Estimated by a model fitted to DFT

{"formula": "monoclinic HfO2", "case": "Fe_Hf-S_O complex", "xc": "estimated HSE06", "binding energy (positive if they attract) (Fe_Hf(0) + S_O(+4) → Fe_Hf–S_O(+4)) [eV]": 2.34}